Predictions of a model fitted to DFT for known or invented materials (not simulated directly)

Calculations on a neutral H vacancy in FrHIF<sub>7</sub> (#2) (H-rich conditions) with ML-r2SCAN yield a formation energy of 3.67 eV.
With ML-r2SCAN, we obtain for Ba<sub>30</sub>Ag<sub>10</sub>Ir<sub>5</sub>Ru<sub>2</sub>Au<sub>3</sub> (#156) a formation energy of -0.22 eV/atom.
With ML-r²SCAN on a learned potential's paths, we obtain for Ca<sub>i</sub> migration in Ca<sub>2</sub>ZnO<sub>3</sub> (#164) (ion charge: 2, path: the easiest) a migration barrier of 0.66 eV.
With ML-r2SCAN, we obtain for RbCs<sub>3</sub>Zn<sub>2</sub>Pb<sub>2</sub> (#137) an electron effective mass of 0.56 m_e.
With ML-r²SCAN, quasi-harmonic to first order, we obtain for SrRh6Si4 (P-6m2) a mean linear thermal expansion at 300 K by r2SCAN of 8.4 10⁻⁶/K.
Calculations on Mn<sub>2</sub>Tl<sub>4</sub>TeSeO<sub>12</sub> (#33) with ML-r²SCAN+U and HSE06 yield a static dielectric constant of 22.1.
Calculations on Sr2PrCu2InO7 (Ima2) with ML-r²SCAN+U (remark: 4f levels left out) yield a predicted band gap of 1.10 eV.
Calculations on Sr<sub>2</sub>TiOF<sub>6</sub> (001) (#12) with ML-r²SCAN+U+rVV10 yield an ionization potential of 7.85 eV.
Calculations on SiBi<sub>3</sub>TeRuO<sub>12</sub> (#166) with ML-r2SCAN yield a mean lattice thermal conductivity with one isotope of each element at 300 K by the Boltzmann equation in r2SCAN of 4.6 W/(m K).
Calculations on BaCa<sub>7</sub>In<sub>4</sub>W<sub>2</sub>O<sub>16</sub>F<sub>8</sub> (#164) with ML-r²SCAN+rVV10 yield a shear modulus of 59 GPa.
Calculations on a β-Al<sub>1.5</sub>In<sub>0.25</sub>Ga<sub>0.25</sub>O<sub>3</sub>/β-AlGaO<sub>3</sub> heterostructure on β-Al<sub>1.5</sub>In<sub>0.5</sub>O<sub>3</sub>(001) with an ML model of a dielectric-dependent hybrid with spin–orbit coupling (remark: this method failed a lab check) yield a hole barrier from the first layer into the second of -0.19 eV.
Calculations on P incorporated on the Si sublattice in Pr<sub>5</sub>Si<sub>2</sub>O<sub>8</sub>(SeO<sub>3</sub>)<sub>3</sub>F (#2) with ML-r²SCAN with HSE06 band edges (remark: further charges may be stable; 4f levels left out) yield a transition level above valence band (+1/0) of 3.75 eV.
With ML-r²SCAN+rVV10, we obtain for C<sub>10</sub>Li<sub>8</sub>CdN<sub>2</sub>Se<sub>2</sub>S<sub>2</sub> (#14) an electron effective mass of 1.24 m_e.
With ML-r2SCAN, we obtain for amorphous 27.4Ta<sub>2</sub>O<sub>5</sub>-38.2HfO<sub>2</sub>-34.4MgO (mol%) (remark: a learned potential made the glass) a static dielectric constant of 17.2.
With ML-HSE06, we obtain for CsNa(BF<sub>4</sub>)<sub>2</sub> (#148) a predicted band gap of 10.13 eV.
Calculations on Zr5Sn3O16 (C2) with ML-r2SCAN yield a bulk modulus of 193 GPa.
With ML-r2SCAN, we obtain for Ti<sub>2</sub>SiW<sub>2</sub>N<sub>4</sub> (103) (#99) a work function of 4.01 eV.
With ML-r2SCAN, we obtain for a-Si<sub>0.68</sub>Ti<sub>0.32</sub>O<sub>0.428</sub>N<sub>1.048</sub> (remark: a learned potential made the glass) a static dielectric constant of 12.7.
Calculations on the (10-10) surface of AuAl3Se6 (P-31m) with ML-r2SCAN yield a surface energy of 0.14 J/m2.
With ML-r2SCAN, we obtain for Sr<sub>2</sub>GaSbO<sub>6</sub> (111) (#225) an ionization potential of 4.94 eV.
With ML-HSE06, we obtain for As incorporated on the O sublattice in Al<sub>2</sub>TiO<sub>5</sub> (#63) (remark: further charges may be stable) a transition level above valence band (+1/0) of 3.06 eV.
Calculations on FrAm(SO4)2 (P-3) with ML-HSE06 yield a predicted band gap of 3.61 eV.
Calculations on Na<sub>3</sub>Gd<sub>8</sub>Pt<sub>3</sub>Rh<sub>3</sub>O<sub>22</sub> (#148) with ML-r2SCAN yield a predicted band gap of 1.39 eV.
Calculations on Cr incorporated on the Zn sublattice in ZnCN<sub>2</sub> (#122) with ML-HSE06 (remark: further charges may be stable) yield a transition level above valence band (0/-1) of 3.87 eV.
Calculations on La12Au3Al (Fm-3m) with ML-r2SCAN yield a predicted band gap of 0.00 eV.
With ML-r2SCAN, we obtain for an amorphous SiO<sub>2</sub>/HfO<sub>2</sub> gate stack with 50% Lu–50% Th oxide dipole layer (remark: a learned potential made the glass; this method failed a lab check; the HfO2 is largely crystalline) a threshold shift of -0.285 V.
Calculations on a S vacancy in Al<sub>2</sub>S<sub>3</sub> (#9) (growth conditions most conducive to defect formation) with ML-r²SCAN with HSE06 band edges (remark: further charges may be stable) yield a formation energy with Fermi level in mid gap of 1.14 eV.
Calculations on BiY<sub>2</sub>O<sub>2</sub> (101) (#139) with ML-PBEsol yield a surface energy of 0.89 J/m2.
With ML-r²SCAN+rVV10, we obtain for CaBa<sub>2</sub>SrCe<sub>3</sub>ThP<sub>8</sub> (#12) (temperature: 300) a mean lattice thermal conductivity with one isotope of each element at 300 K by the Boltzmann equation in r2SCAN of 5.9 W/(m K).
With ML-r²SCAN+rVV10, we obtain for P42/mnm IrO2(110) on Pbam Pb3O4(100) (remark: this method failed a lab check) a work of separation of 1.56 J/m².
With ML-r²SCAN with HSE06 band edges, we obtain for Ti3Ir on Si(001), with segregated Se (remark: this method failed a lab check) an electron barrier of 0.28 eV.
With ML-r2SCAN, we obtain for Li in the Co matrix (T = 800 K) a free energy of segregation to grain boundaries of -0.23 eV.